Rough figures, taken from calculations and perturbed at random

monoclinic HfO2 [P21/c], vacancy of Hf next to interstitial Li
functional: approximate HSE06
remark: the host may rearrange around v_Hf–Li_i(+2); a lower state of v_Hf–Li_i(+2) may be missing; the host may rearrange around v_Hf–Li_i(+1)
E(+2/+1) - E_VBM: -0.42 eV